Values estimated by a neural network for possibly hypothetical materials (not calculations)

Pb<sub>2</sub>ZnSi<sub>2</sub>O<sub>7</sub> (space group Fddd) | ML-r2SCAN | ε<sub>s</sub> 22.3
LaV(NbO4)2 (space group C2) | ML-r2SCAN+U and HSE06 | ε<sub>s</sub> 26.7
NaCaZnGaSi<sub>4</sub>O<sub>12</sub> (space group C2) | ML-r2SCAN+U, with HSE06's ε∞ | ε<sub>s</sub> 8.1
KTiSF<sub>3</sub> (space group Pc) | ML-r2SCANh | ε<sub>s</sub> 11.5
Ra<sub>3</sub>Hf<sub>2</sub>B<sub>6</sub>O<sub>16</sub> (space group P-1) | ML-r2SCAN | ε<sub>s</sub> 10.7
PbO (lead(II) oxide) (space group I4<sub>1</sub>/a) | ML-r2SCAN | ε<sub>s</sub> 19.2
V<sub>3</sub>Cu<sub>3</sub>Ag<sub>6</sub>O<sub>14</sub> (space group P6<sub>3</sub>/m) | ML-r2SCAN+U and HSE06 | ε<sub>s</sub> 11.1
MgZnO2 (space group Pna21) | ML-HSE06 | ε<sub>s</sub> 6.9
BaSrAl2In2Te8 (space group P-1) | ML-r2SCAN and r2SCAN+rVV10 | ε<sub>s</sub> 12.6
BaCu2Tc2SO9 (space group P-1) | ML-r2SCAN | ε<sub>s</sub> 11.0
RhSbO<sub>4</sub> (space group I4<sub>1</sub>md) | ML-r2SCAN | ε<sub>s</sub> 11.9
ordered Ga<sub>0.25</sub>Al<sub>0.75</sub>N (space group P-1) | ML-r2SCAN and r2SCAN+rVV10 | ε<sub>s</sub> 8.6
Mg<sub>4</sub>P<sub>6</sub>N<sub>12</sub>S (space group I-43m) | ML-r2SCAN | ε<sub>s</sub> 7.2
SiOS (space group P2<sub>1</sub>/c) | ML-r2SCAN+rVV10 | ε<sub>s</sub> 4.84
RaBaDy<sub>4</sub>O<sub>8</sub> (space group Pmc2<sub>1</sub>) | ML-PBE0 | ε<sub>s</sub> 20.7
TaVS<sub>5</sub> (space group Cc) | ML-r2SCAN+U+rVV10 | ε<sub>s</sub> 15.3
LaZnAlGeO6 (space group Pc) | ML-r2SCAN+U and HSE06 | ε<sub>s</sub> 17.3
Cu<sub>2</sub>NiTi<sub>3</sub>O<sub>8</sub> (space group P4<sub>3</sub>32) | ML-r2SCAN+U+rVV10, with HSE06's ε∞ | ε<sub>s</sub> 23.0
La<sub>4</sub>Ti<sub>2</sub>SnO<sub>12</sub> (space group R-3) | ML-r2SCAN | ε<sub>s</sub> 40.2
CuZn<sub>7</sub>O<sub>8</sub> (space group Cm) | ML-r2SCAN | ε<sub>s</sub> 10.7
Cs4Zn3F10 (space group Cmce) | ML-r2SCAN+U and HSE06 | ε<sub>s</sub> 7.9
Y3NbO7 (space group P21/c) | ML-r2SCAN and HSE06 | ε<sub>s</sub> 35.0
La<sub>2</sub>MgIrO<sub>6</sub> (space group R-3) | ML-r2SCAN and HSE06 | ε<sub>s</sub> 24.3
BaCa<sub>2</sub>As<sub>2</sub> (space group P-3m1) | ML-r2SCAN and r2SCAN+rVV10 | ε<sub>s</sub> 13.3